Provenance: each value below was estimated by a machine-learned model emulating the named method, and none was calculated or measured. Some random noise has been added.

In the case of an overlayer of Cu(111) on rhombohedral MoB2-type MoB2(10-14) with 4.3 S atoms per square nanometre at the buried interface (remark: not checked against measurements), the relaxed adhesion energy (work per area to split the interface, minimized over which surface keeps the impurity) from ML-r2SCAN is 1.0 J/m².
With exchange and correlation described by ML-HSE06, the binding energy (cost of moving the two defects far apart, all species neutral) for a defect pair in TiO2 (P42/mnm) with one Li atom in place of a host Ti atom next to Si occupying one O site is 3.88 eV.
[ML-HSE06] The binding energy (separated minus paired, all defects neutral) for interstitial Hf in the first coordination shell of Cr at an interstitial site in BN (P63/mmc) is about 2.2 eV.
Result for the 1NN complex of one Fe atom in an interstitial position with an extra Nb atom between lattice sites in cuprite Cu2O, ML-HSE06 level, pair dissociation energy (energy needed to split the neutral pair into isolated neutral defects): about 2.8 eV.
System: an interface between Nb3Sn and Si(001) containing vanadium at an interstitial site (remark: an idealized interface); functional: ML-r2SCAN; interfacial dopant segregation energy: -3.31 eV.
The ML-r2SCAN result for the minimum segregation energy (interface minus semiconductor interior, at the most favourable site) of the Nb3In/Si(111) interface with one Se atom in place of a host Si atom (remark: an idealized interface) is -2.5 eV.
For Pb(111) deposited over 2.8 P atoms per square nanometre on Al-ended 211 MAX-type Ti2AlC(0001) (remark: not checked against measurements), the relaxed work of adhesion expected from ML-r2SCAN is 0.6 J/m2.
Evaluating the defect-pair binding energy for the 1NN complex of Ti at a site normally held by Mo with the Ag-on-Mo substitution in MoS2 (P63/mmc) (remark: all defects neutral) with ML-HSE06 gives 0.75 eV.
Entry for Na at an interstitial site and a single Ti interstitial on neighbouring sites in Al2O3 (C2/m): ML-HSE06 neutral-pair binding energy (positive when the pair is more stable than its separate neutral parts) = 0.9 eV.
Checked the ML-HSE06 neutral-pair binding energy (positive when the pair is more stable than its separate neutral parts) for SiGe (F-43m) with S occupying one Ge site sitting right next to interstitial Cu and got about 1.0 eV.
This section concerns the Ru(0001)/O-ended PdCoO2(0001) (delafossite structure) stack with 0.86 ML of F between the layers (remark: not checked against measurements), whose relaxed separation work in ML-r2SCAN is 0.2 J/m2.
Modelling the first-neighbour pair formed by one Bi atom in place of a host Si atom and the F-on-Ge substitution in SiGe, ordered as zinc blende (the real alloy is random) with ML-HSE06, one finds that the neutral complex binding energy is 2.1 eV.
